Formula & Symmetry & Case & Theory & Remark & Result \\
\hline
KTlSe$_{3}$ & P2$_{1}$/c, no. 14 & point defect H$_{i}$, in the growth regime where the defect forms most readily & ML-r²SCAN with HSE06 band edges & further charges may be stable & energy of defect formation with the Fermi level at the gap centre 1.03 eV \\
YAsO$_{3}$ & P-42$_{1}$c, no. 114 & - & ML-r²SCAN+rVV10 & - & predicted VBM–CBM gap 3.52 eV \\